Estimates for ideal, clean interfaces

formula; method; work of separation [J/m²]
I4/mcm CuAl₂(211) covered by Fm3̄m Ag(111); surrogate r2SCAN+rVV10; 2.1